At the ML-DFT-HSE06 level, the (101) surface of MgSiNiO4 (P1) (from the bulk band edges) shows an ionization energy of 6.77 eV.

At the ML-r²SCAN+rVV10 level, Sr2BiSbSe5 (Cmc21) shows a K0 of 42.5 GPa.

According to ML-r²SCAN+rVV10 with HSE06 band edges, monolayer Sb2Te3 supported on Re(0001) (remark: this method failed a lab check) has an Ec − EF at the interface of -0.36 eV.

According to ML-DFT-r2SCAN, CsCN5 (P2_1/c) has an electronic dielectric constant of 2.73.

According to an ML model of the study of a defect (r²SCAN, against HSE06's band edges), a Mg interstitial defect (Mg_i) in Ca3Al2Ge3S12 (Ia-3d) (remark: further charges may be stable) has a mid-gap defect formation energy in the most favourable chemical-potential limit of 1.77 eV.

At the ML-r²SCAN+rVV10 level, MgBe4Te5 (Cmc2_1) (at 300 kelvin) shows a kL (no isotope scattering) of 23.5 W m⁻¹ K⁻¹.

At the ML-r²SCAN+rVV10 level, the B2O3(01−11) (trigonal boria structure)/Fe(110) interface (remark: this method failed a lab check) shows a work of separation W_sep of 0.71 J/m2.

At the ML-r²SCAN with HSE06's shift level, Hf0.64La0.26Sr0.1O1.77 glass (remark: a learned potential made the glass; this method failed a lab check) shows a predicted Tauc gap of 5.50 eV.

According to ML-DD-RSH-CAM, a C dopant on a N site (C_N) in Li6NCl3 (Ibca) (remark: further charges may be stable) has a donor level (+1/0) above Ev of 2.29 eV.

According to ML-HSE06 + SOC, the In0.0625Al0.25Ga0.6875N–AlGaN (Al fraction 0.5) heterointerface on ZnO(0001) (remark: this method failed a lab check) has a VBM of In0.0625Al0.25Ga0.6875N relative to Al0.5Ga0.5N of 0.13 eV.

At the ML-r²SCAN with HSE06's shift level, Al0.58Si0.17Li0.13Sr0.12O1.395 glass (remark: a learned potential made the glass; this method failed a lab check) shows a predicted Tauc gap of 5.78 eV.

At the ML-DFT-r2SCAN level, SiO2 covered by MgSc (remark: a learned potential made the glass; this method failed a lab check) shows a metal gate effective work function of 3.34 eV.

At the ML-DFT-HSE06 level, Pb4ZrTi3O12 (I4mm) shows a predicted band-gap energy of 3.29 eV.

At the ML-r²SCAN+rVV10 level, Be3ZnGa2Sn6Pb6 (R-3m) shows a K0 of 50.0 GPa.

According to ML-DFT-r2SCAN, a (110) slab of TaNb2Bi (P4/nmm) has a surface energy σ of 1.21 J/m2.

According to ML-r²SCAN with hybrid band edges, InGaAs2 with a Zr0.8Er0.2O1.9 overlayer (remark: a learned potential made the glass; this method failed a lab check; 4f levels left out) has a CBO (Zr0.8Er0.2O1.9 minus InGaAs2) of 2.43 eV.

At the ML-DFT-r2SCAN level, ScMgAgIn (F-43m) shows a formation energy from the elements of -0.33 eV atom⁻¹.

According to ML-DFT-r2SCAN, Ac9Gd3Ag3HgC4 (P2/m) has a K0 of 44.5 GPa.

At the ML-DFT-r2SCAN level, Ni7Pt3 (C2/m) shows a shear modulus of 95 GPa.

At the ML-r²SCAN+rVV10 with HSE06 band edges level, the Cu(100)/BPO4(100) interface (remark: this method failed a lab check) shows an Ec − EF at the interface of 1.90 eV.

At the ML-DFT-r2SCAN level, Ru2Pt2Al (Pmmn) shows a plasma energy of 4.01 eV.

At the ML model of a learned potential level, Te0.44Al0.38Y0.09La0.09O1.72 glass shows a ρ of 4.41 g cm⁻³.

According to ML-DFT-HSE06, the O vacancy (V_O) in Ba2ZnWO6 (Fm-3m) (remark: further charges may be stable) has a donor level (+1/0) above Ev of 3.62 eV.

At the ML-DFT-r2SCAN level, Zr4Pd3Pt (Pm) shows a K0 of 151 GPa.

According to ML-DFT-r2SCAN, V2TaPt3Ge4 (Cmc21) has a plasma energy of 1.79 eV.

According to ML-r²SCAN+rVV10, Si0.74Sr0.14Al0.12O1.8 glass (remark: a learned potential made the glass) has a ρ of 2.65 g cm⁻³.

At the ML-DFT-r2SCAN level, CaPdGa5 (P4/mmm) shows an electron-phonon resistivity at 300 K of 17.2 uOhm cm.

According to ML-DFT-r2SCAN, Y2HfO5 (Cmcm) has an electronic dielectric constant of 3.59.

At the ML-r²SCAN+rVV10 level, Rb2AgPO4 (Fddd) shows a shear modulus of 14.5 GPa.

At the ML-DFT-r2SCAN level, K2CoFe4O14·2H2O (P-1) (remark: without LO-TO splitting) shows a highest-frequency Γ mode without LO–TO splitting of 3703 cm^-1.

At the ML-r²SCAN+rVV10 level, Cu(111) on ZrS3(001) (remark: this method failed a lab check) shows a work of separation W_sep of 1.25 J/m2.

At the ML-DFT-r2SCAN level, the (101) surface of BaFe2SnO6 (C2/m) shows an ionization energy of 5.25 eV.